## HfTi₂Al₅ [I4/mmm]
ML-r2SCAN results
plasma frequency: 3.81 eV

## Nb₃Sn in contact with GaN (101̄0)
ML-r²SCAN with HSE06 band edges results
remark: this method failed a lab check
electron barrier: 0.90 eV

## amorphous Sb64Ge5Te31
ML-r²SCAN with HSE06's shift results
remark: a learned potential made the glass; this method failed a lab check
predicted Tauc gap: 0.28 eV

## HfRh₃ in contact with AlGaN₂ (0001̄)
ML-r²SCAN with HSE06 band edges results
remark: this method failed a lab check
electron barrier: 2.02 eV

## monolayer PtSe2 on Os(10-10)
ML-r²SCAN+rVV10 with HSE06 band edges results
remark: this method failed a lab check
electron barrier: 1.30 eV

## a-Si₂₉.₇Mg₉.₉O₄₂.₂N₁₈.₁
an ML model of a learned potential results
density: 2.65 g/cm³

## Sc2Ir5Si3 [Cmc21]
ML-r2SCAN results
shear modulus: 92 GPa

## ScTi₄N₆ [Fm3̄m]
ML-r²SCANh results
remark: without LO-TO splitting
highest zone-center phonon frequency: 731 cm⁻¹

## ZrTi₂N(101̄1) [P6₃/mmc]
ML-r²SCAN+rVV10 results
surface energy: 2.23 J/m²

## LuGa [Pm3̄m], V_Ga[0], Ga-rich conditions
ML-r2SCAN results
formation energy: 1.13 eV

## GaCuCdSnS4 [I-4]
ML-HSE06+D3 results
formation energy: -0.57 eV per atom

## Ca4SnAs4 [P21], (10-1) surface, from the bulk band edges
ML-HSE06 results
ionization potential: 3.72 eV